| Formula | Symmetry | System | Theory | Surface energy [J m-2] |
|---|---|---|---|---|
| K4SiAlBi4 | P21/m | (010) surface | ML-DFT-r2SCAN | 0.21 |